crystal  space group  system  theory  result
Mg9Mn6Zn5O20  P-43m  at 300 K  ML-r²SCAN+rVV10  median phonon lifetime (heat-carrying modes) 33 ps
Cu3SnO4  Cm  -  ML-DFT (r2SCAN)  sound velocity v_T (shear mode) 2.0 km/s